Estimates for ideal, clean interfaces

crystal, functional, remark, result
tetragonal AgAuF4 (100) covered by orthorhombic PtGe (001), ML-estimated r2SCAN+rVV10, this method failed a lab check: work of separation, separation work 1.98 J m-2
orthorhombic TiSi (001) covered by monoclinic TaAs2 (20-1), ML-estimated r2SCAN+rVV10, -, separation work 2.01 J m-2
orthorhombic RuP2 (101) covered by B3 BeTe (100), ML-estimated r2SCAN+rVV10, -, separation work 1.72 J m-2
orthorhombic Sr2Nb2O7 (010) covered by ReO3-type UO3 (110), ML-estimated r2SCAN+rVV10, -, separation work 0.8 J m-2
orthorhombic Zr2Se (010) covered by CrB-type TaB (010), ML-estimated r2SCAN+rVV10, -, separation work 3.95 J m-2
tetragonal AuI (001) covered by tetragonal WSi2 (001), ML-estimated r2SCAN+rVV10, this method failed a lab check: work of separation, separation work 0.55 J m-2
B1 MgO (100) covered by tetragonal MoB (001), ML-estimated r2SCAN+rVV10, this method failed a lab check: work of separation, separation work 0.66 J m-2
mullite-type Bi2Al4O9 (001) covered by tetragonal K2MgH4 (001), ML-estimated r2SCAN+rVV10, -, separation work 0.45 J m-2
orthorhombic GeS (001) covered by tetragonal Nb5Te4 (100), ML-estimated r2SCAN+rVV10, this method failed a lab check: work of separation, separation work 0.77 J m-2
hexagonal WSe2 (0001) covered by α-GaF3 (01-12), ML-estimated r2SCAN+rVV10, -, separation work 0.24 J m-2
cubic LuMg (110) covered by cubic ZrN (100), ML-estimated r2SCAN+rVV10, -, separation work 2.16 J m-2
tetragonal Nb5Se4 (110) covered by orthorhombic Cu3Sn (001), ML-estimated r2SCAN+rVV10, -, separation work 1.15 J m-2
P6/mmm NdGa2(10-12) on Pm-3m SrHg(100), ML-estimated r2SCAN+rVV10, -, separation work 1.75 J m-2
F-43m NiMnSb(111) on P63/mmc Ti2InN(0001), ML-estimated r2SCAN+rVV10, -, separation work 3.62 J m-2
Fm-3m Pt(110) on Pbcm PbO(100), ML-estimated r2SCAN+rVV10, this method failed a lab check: work of separation, separation work 1.22 J m-2
rhombohedral Ba2PCl (0001) covered by cubic ZnSe (111)A, ML-estimated r2SCAN+rVV10, -, separation work 0.61 J m-2
trigonal Mg3Sb2 (0001) covered by cubic NiAl (111), ML-estimated r2SCAN+rVV10, this method failed a lab check: work of separation, separation work 2.25 J m-2
P6/mmm YGa2(10-11) on P-3m1 PtTe2(0001), ML-estimated r2SCAN+rVV10, -, separation work 0.95 J m-2
cubic SiGe (110) covered by orthorhombic Sb2Se3 (101), ML-estimated r2SCAN+rVV10, -, separation work 0.82 J m-2
cubic SnF3 (100) covered by face-centered cubic Al (100), ML-estimated r2SCAN+rVV10, this method failed a lab check: work of separation, separation work 0.55 J m-2
orthorhombic GdAlO3 (001) covered by hexagonal Co (10-10), ML-estimated r2SCAN+rVV10, this method failed a lab check: work of separation, separation work 1.74 J m-2
rhombohedral LiCoO2 (10-14) covered by orthorhombic AlInN2 (100) [wurtzite (11-20)], ML-estimated r2SCAN+rVV10, -, separation work 2.18 J m-2
trigonal Ta2C (0001) covered by cubic PtSn2 (110), ML-estimated r2SCAN+rVV10, -, separation work 3.08 J m-2
F-43m AlSb(111)B on P-3m1 SrMg2As2(0001), ML-estimated r2SCAN+rVV10, -, separation work 1.08 J m-2
Mg (0001)–Ti-terminated Ti2AlC (0001) interface, ML-estimated r2SCAN+rVV10, "this method has passed no lab check, and failed one on pairs that react", ideal work of separation (W_sep) 2.65 J m-2
cubic Fe4N (100) covered by orthorhombic VB (010), ML-estimated r2SCAN+rVV10, -, separation work 5.72 J m-2
I4/mmm Th2N2Te(101) on F-43m ZnSe(110), ML-estimated r2SCAN+rVV10, -, separation work 0.61 J m-2
R-3m PtCoO2(0001) on P63/mcm Hf5Al3N(10-10), ML-estimated r2SCAN+rVV10, -, separation work 6.35 J m-2
tetragonal V3B2 (201) covered by tetragonal W2B (001), ML-estimated r2SCAN+rVV10, -, separation work 6.08 J m-2
cubic spinel ZnAl2S4 (100) covered by cubic ZrN (100), ML-estimated r2SCAN+rVV10, this method failed a lab check: work of separation, separation work 1.32 J m-2
L12 VRh3 (100) covered by cubic NdSe (100), ML-estimated r2SCAN+rVV10, -, separation work 2.79 J m-2
hexagonal NbN (10-12) covered by tetragonal Ni2B (101), ML-estimated r2SCAN+rVV10, -, separation work 4 J m-2